crystal & theory & specific mass [g/cm^3] \\
\hline
87.8SiO$_2$–5.8Al$_2$O$_3$–6.3TiO$_2$ glass (mol%) & an ML model of a learned potential & 2.2 \\
Ge$_{10}$Ga$_4$S$_{58}$Te$_{28}$ glass & an ML model of a learned potential & 3.6 \\
amorphous Si72Al28 oxynitride with 11% N & an ML model of a learned potential & 2.4 \\
Ge$_{47}$As$_{35}$Te$_{14}$Se$_4$ glass & an ML model of a learned potential & 5.0 \\
amorphous La53Si32Sc15 oxynitride with 39% N & an ML model of a learned potential & 5.1 \\
86MgO–7.5Y$_2$O$_3$–6.5SiO$_2$ glass (mol%) & an ML model of a learned potential & 3.4 \\
Ge$_{0.85}$Y$_{0.1}$Zn$_{0.05}$O$_{0.99}$N$_{0.607}$ glass & an ML model of a learned potential & 4.2 \\
amorphous As23Sb11Si8Te25S33 & an ML model of a learned potential & 4.1 \\
amorphous Ti55As45 oxynitride with 17% N & an ML model of a learned potential & 4.2 \\
amorphous Mg57Al34Ta9 oxide & an ML model of a learned potential & 3.7 \\
Ge$_{62}$Se$_{19}$S$_{19}$ glass & an ML model of a learned potential & 4.3 \\
46.2SiO$_2$–21.7Ta$_2$O$_5$–18.2Al$_2$O$_3$–14TiO$_2$ glass (mol%) & an ML model of a learned potential & 4.0 \\
Si$_{29}$Ga$_6$Se$_{35}$Te$_{30}$ glass & an ML model of a learned potential & 3.8 \\
Al$_{0.51}$Ta$_{0.49}$O$_{1.058}$N$_{0.621}$ glass & an ML model of a learned potential & 5.9 \\
67.2Al$_2$O$_3$–27.6SiO$_2$–5.2Sc$_2$O$_3$ glass (mol%) & an ML model of a learned potential & 2.9 \\
amorphous As53Al34Mg13 oxynitride with 39% N & an ML model of a learned potential & 3.8 \\